amorphous Sb19In4S59Te18 by ML-r²SCAN+rVV10 (remark: a learned potential made the glass) -> mass density ρ_m 4.10 g/cm³
Ti₂AlC/BAs(001) interface by ML-DFT (r2SCAN) -> interfacial energy γ -0.06 J m-2
Mg4Zn24Ga2Bi5As15 (F-43m) by ML-DFT (r2SCAN) -> enthalpy of formation -0.20 eV atom⁻¹
Sb₀.₄₂Te₀.₃₄Se₀.₁₃In₀.₁₁ glass by ML-r²SCAN+rVV10 (remark: a learned potential made the glass) -> mass density ρ_m 5.87 g/cm³